Machine-learning estimates, not calculations

- 4H-SiC, Al on Si's site next to Ca on C's site: ML-HSE06 binding energy (positive if they attract) (between neutral defects) 2.07 eV